Calculated results with some random noise added

HfO2 in Pca21, S migration by the interstitial mechanism, polar orthorhombic, charge +2 by approximate HSE06 => kinetic barrier to long-range diffusion (along [0 0 1]) 1.29 eV